Formula, Symmetry, Theory, Interband contribution to ε2 at 5 eV
Ba₂Ni₂Si, "R-3m, no. 166", ML-r2SCAN+rVV10, 3.79
Be₈Al₂PdPt, "Pmmm, no. 47", ML-r2SCAN meta-GGA, 8.9
CaYPd₂, "Amm2, no. 38", ML-r2SCAN meta-GGA, 5.30
Sr2Au3Pd6, P-62m, ML-r2SCAN meta-GGA, 4.60
Sc₈Pt₂Ga, "C2/m, no. 12", ML-r2SCAN meta-GGA, 7.68
Nb₅Mo₄, "I4/mmm, no. 139", ML-r2SCAN meta-GGA, 20.1
ZrSc₂Co₃, "P4/mmm, no. 123", ML-r2SCAN meta-GGA, 10.6
YHoHf4B4, Fddd, ML-r2SCAN meta-GGA, 7.86
Te₂MnGe₃, "Cm, no. 8", ML-r2SCAN meta-GGA, 7.63
Ag₂HfBiS₄, "Pmn2₁, no. 31", ML-r2SCAN+rVV10, 7.60
La₂NiGe, "R3m, no. 160", ML-r2SCAN+rVV10, 7.44
SrInSb5Au, P4/nmm, ML-r2SCAN+rVV10, 5.55
LaTh₁₆Al₁₂, "I-43m, no. 217", ML-r2SCAN meta-GGA, 6.15
MgCo₂B₂, "C2/c, no. 15", ML-r2SCAN meta-GGA, 8.5
Pd₂FZn₉, "C2/m, no. 12", ML-r2SCAN meta-GGA, 5.31
Ca2Mg5Zr8P3C2N7, Cmm2, ML-r2SCAN meta-GGA, 7.36
BaLa₂Al₆, "P6/mmm, no. 191", ML-r2SCAN meta-GGA, 7.56
La2Ir4SbGa3, P-4m2, ML-r2SCAN meta-GGA, 7.81
Ba₂Dy₂Ga₈Si₂Rh₃, "P4/mmm, no. 123", ML-r2SCAN meta-GGA, 7.27
Zn6Ga8Cu4RePd, P-4m2, ML-r2SCAN meta-GGA, 6.55
Ir₅Mo₄Au, "Fmm2, no. 42", ML-r2SCAN meta-GGA, 11.6
SrSc₃Ga₄, "P4/mmm, no. 123", ML-r2SCAN meta-GGA, 6.94
AuCaRh₂, "Amm2, no. 38", ML-r2SCAN meta-GGA, 5.40
Ti2FeSi2, P4/mbm, ML-r2SCAN meta-GGA, 9.9